Estimated by a model fitted to DFT

Crystal  Space group  System  Functional  Remark  Result
wurtzite AlN  P6₃mc  Mn replacing Al adjacent to As replacing N (MnAl–AsN)  ML-predicted hybrid DFT (HSE06)  shallow levels aren't counted  transition level above valence band (+1/0) 1.65 eV
4H-SiC  -  Mg replacing Si adjacent to B replacing Si (MgSi–BSi)  ML-predicted hybrid DFT (HSE06)  shallow levels aren't counted  transition level above valence band (-1/-2) 1.2 eV
diamond-cubic Ge  Fd-3m  N at an interstitial site adjacent to Cr at an interstitial site (Nᵢ–Crᵢ)  ML-hybrid DFT (HSE06)  shallow levels aren't counted  transition level above valence band (+1/0) 0.58 eV
baddeleyite-type HfO₂  -  N at an interstitial site adjacent to Al replacing Hf (Nᵢ–Al_Hf)  ML-estimated hybrid DFT (HSE06)  shallow levels aren't counted  transition level above valence band (+2/+1) 1.72 eV
bixbyite In₂O₃  Ia-3  Ca replacing In adjacent to Be replacing In (CaIn–BeIn)  ML-estimated hybrid DFT (HSE06)  shallow levels aren't counted  transition level above valence band (+1/0) 0.75 eV
BN  F-43m  S on N's site next to Zr on B's site  ML-hybrid DFT (HSE06)  shallow levels aren't counted  transition level above valence band (+2/+1) 3.34 eV
zinc-blende Si₀.₅Ge₀.₅  -  vanadium at an interstitial site adjacent to Al replacing Si, an ordered alloy  surrogate hybrid DFT (HSE06)  shallow levels aren't counted  transition level above valence band (+1/0) 0.6 eV
alpha-quartz GeO₂  -  Ga replacing Ge adjacent to Fe replacing Ge (GaGe–FeGe)  ML-estimated hybrid DFT (HSE06)  shallow levels aren't counted  transition level above valence band (-1/-2) 4.06 eV
wurtzite BeO  -  O vacancy adjacent to Ta replacing Be (VO–TaBe)  ML-hybrid DFT (HSE06)  shallow levels aren't counted  transition level above valence band (-2/-3) 8.04 eV
HfZrO4  Pc  W on Hf's site next to interstitial N, an ordered alloy  surrogate hybrid DFT (HSE06)  shallow levels aren't counted  transition level above valence band (0/-1) 3.92 eV
cubic InP  F-43m  Zr replacing In adjacent to S replacing P (ZrIn–SP)  ML-predicted hybrid DFT (HSE06)  shallow levels aren't counted  transition level above valence band (+2/0) 1.28 eV
C  Fd-3m  La-vacancy complex (VC–LaC)  surrogate hybrid DFT (HSE06)  shallow levels aren't counted  transition level above valence band (0/-1) 2.27 eV
m-ZrO₂  -  Li replacing Zr adjacent to La replacing Zr (LiZr–LaZr)  ML-estimated hybrid DFT (HSE06)  shallow levels aren't counted  transition level above valence band (-1/-2) 1.39 eV
monoclinic Ga₂O₃  -  Zr replacing Ga adjacent to Mo replacing Ga (ZrGa–MoGa)  ML-predicted hybrid DFT (HSE06)  shallow levels aren't counted  transition level above valence band (+2/+1) 2.76 eV
rutile SnO₂  -  Ca replacing Sn adjacent to As replacing Sn (CaSn–AsSn)  estimated hybrid DFT (HSE06)  shallow levels aren't counted  transition level above valence band (0/-1) 0.98 eV
α-quartz SiO₂  P3₂21  Sr replacing Si adjacent to Li replacing Si (SrSi–LiSi)  estimated hybrid DFT (HSE06)  shallow levels aren't counted  transition level above valence band (-3/-4) 5.43 eV
zincite (ZnO)  -  Cu replacing Zn adjacent to Cu replacing Zn (CuZn–CuZn)  ML-hybrid DFT (HSE06)  shallow levels aren't counted  transition level above valence band (+1/0) 0.23 eV
beta-Si₃N₄  -  K at an interstitial site adjacent to B replacing Si (Kᵢ–B_Si)  surrogate hybrid DFT (HSE06)  shallow levels aren't counted  transition level above valence band (+1/0) 0.4 eV
hexagonal La₂O₃  P-3m1  Li at an interstitial site adjacent to As replacing O (Liᵢ–As_O)  ML-hybrid DFT (HSE06)  shallow levels aren't counted  transition level above valence band (+4/+2) 1.99 eV
zinc-blende ZnS  F-43m  interstitial Cu next to interstitial Li  ML-hybrid DFT (HSE06)  shallow levels aren't counted  transition level above valence band (+2/0) 2.32 eV
wurtzite GaN  -  Zr replacing Ga adjacent to As replacing N (ZrGa–AsN)  ML-hybrid DFT (HSE06)  shallow levels aren't counted  transition level above valence band (+2/+1) 0.03 eV
diamond cubic Si  -  C at an interstitial site adjacent to a substitutional Lu impurity (Cᵢ–Lu_Si)  estimated hybrid DFT (HSE06)  shallow levels aren't counted  transition level above valence band (+2/+1) 0.02 eV
2H-MoS2  P63/mmc  Ca on Mo's site next to a vacancy of Mo  ML-predicted hybrid DFT (HSE06)  shallow levels aren't counted  transition level above valence band (-2/-3) 1.36 eV
α-Al2O3  R-3c  Ag on Al's site next to C on O's site  estimated hybrid DFT (HSE06)  shallow levels aren't counted  transition level above valence band (0/-2) 4.17 eV